Within ML-r2SCAN+rVV10, bismite-type Bi2O3(010) covered by Tl(0001) (remark: this method failed a lab check) is found to have a work of separation of 0.40 J/m².